Estimates, from a fitted model

For each compound: ML-estimated Knoop hardness [GPa]; ML-estimated volume per atom [Å³]; ML-estimated bulk modulus [GPa]; ML-estimated thermal conductivity [W/(m K)]; ML-estimated formation enthalpy [eV/at.]
TaW = 4.25 16.8 250 85 -0.10
Yb12Ti = 0.383 38 19 1.10 -0.02
K3Cu20S13 = 1.12 17.1 60 1.09 -0.44
ordered Al0.5Ga0.5Cu = 4.78 13.9 110 80 -0.18
VMo2Si = 13.3 14.0 250 28.5 -0.43
EuGaCuTe3 = 1.98 29 34 1.19 -0.85
Pnma DyCl = 2.12 26 39 2.28 -1.79
CuSr = 0.96 31 24 50.0 -0.06
SmZnAgS3 = 2.34 21 61 0.87 -1.33
Ta0.75V0.25C = 32.8 10.7 330 26.7 -0.68
Au0.9Co0.1 = 1.89 16.4 160 66 0.06
Pbam DyB4Mo = 22.5 10.6 220 14.2 -0.69
OsCoNiPt = 2.41 12.8 270 42.5 0.00
AlBCl = 4.56 16.6 37 12.3 -0.82
SrGeN2 = 8.8 14.7 120 6.8 -0.79
RuNiPt2 = 2.09 13.7 260 45.3 -0.01